These calculated values have been blurred a little, so none is exact.

Within approximate DFT (r2SCAN), the energy of the lowest-lying structure found with net charge -4 and pair distance 4.94 Å, referenced to the closest pair for a tin divacancy (V_Sn–V_Sn) in alpha-stannous oxide (P4/nmm, tetragonal) (remark: v_Sn–v_Sn(-4) may not be converged) comes to about 0.0 eV.
Based on approximate DFT (r2SCAN), the energy of the lowest-lying structure found with net charge +3 and pair distance 3.73 Å, referenced to the closest pair for C on Ga's site next to F on N's site in wurtzite GaN (P63mc) is estimated at about 1.77 eV.
Density functional theory with approximate DFT (r2SCAN) puts the energy of the lowest-lying structure found with net charge +1 and pair distance 5.04 Å, referenced to the closest pair for N on O's site next to a vacancy of O in hexagonal La2O3 (P-3m1) (remark: a level of N_O–v_O may be missing) at 0.1 eV.
The approximate DFT (r2SCAN) functional places the energy of the lowest-lying structure found with net charge 0 and pair distance 3.62 Å, referenced to the closest pair for a B atom occupying a Si lattice site neighboring a N atom occupying a C lattice site (B_Si–N_C) in 4H-silicon carbide at 0.39 eV.
If you need the energy of the lowest-lying structure found with net charge +2 and pair distance 2.52 Å, referenced to the closest pair for As at a substitutional site neighboring P at a substitutional site (As_C–P_C) in cubic diamond (carbon), approximate DFT (r2SCAN) gives -2.0 eV.
Method: approximate DFT (r2SCAN); property: energy of the lowest-lying structure found with net charge -2 and pair distance 5.39 Å, referenced to the closest pair; structure: a Na atom occupying a Zn lattice site neighboring a Na atom occupying a Zn lattice site (Na_Zn–Na_Zn) in sphalerite (zinc(II) sulfide); value: about -0.2 eV.
[approximate DFT (r2SCAN)] The energy of the lowest-lying structure found with net charge -1 and pair distance 4.01 Å, referenced to the closest pair for a C atom occupying an O lattice site neighboring a Cl atom occupying an O lattice site (C_O–Cl_O) in beta-gallia (C2/m, monoclinic) is about 0.62 eV.
For reference, the approximate DFT (r2SCAN) energy of the lowest-lying structure found with net charge +3 and pair distance 4.14 Å, referenced to the closest pair for a Hf atom occupying an Al lattice site neighboring an O vacancy (Hf_Al–V_O) in rhombohedral lanthanum aluminum oxide (R3̄c, rhombohedral) is about -1.02 eV.
[approximate DFT (r2SCAN)] The energy of the lowest-lying structure found with net charge 0 and pair distance 4.4 Å, referenced to the closest pair for B on C's site next to vanadium (V, which isn't a vacancy) on Si's site in 4H-SiC (P63mc) is about 0.61 eV.
Result for a F atom occupying an O lattice site neighboring an Y atom occupying a Hf lattice site (F_O–Y_Hf) in HfZrO₄ (HZO) (Pc, monoclinic, an ordered alloy), approximate DFT (r2SCAN) level, energy of the lowest-lying structure found with net charge 0 and pair distance 3.74 Å, referenced to the closest pair: about -0.07 eV.
Checked the approximate DFT (r2SCAN) energy of the lowest-lying structure found with net charge 0 and pair distance 3.73 Å, referenced to the closest pair for Be on Ga's site next to O on N's site in wurtzite GaN (P63mc) and got 0.49 eV.
The predicted energy of the lowest-lying structure found with net charge +2 and pair distance 3.96 Å, referenced to the closest pair for F on O's site next to F on O's site in α-Al2O3 (R-3c), using approximate DFT (r2SCAN), is -0.10 eV.
Modelling F on O's site next to Ga on In's site in bixbyite In2O3 (Ia-3) with approximate DFT (r2SCAN), one finds that the energy of the lowest-lying structure found with net charge +1 and pair distance 4.78 Å, referenced to the closest pair is 0.3 eV.
Q: What is the approximate DFT (r2SCAN) energy of the lowest-lying structure found with net charge 0 and pair distance 3.85 Å, referenced to the closest pair for In at a substitutional site neighboring P at a substitutional site (In_Si–P_Si) in diamond cubic silicon? A: 0.3 eV.
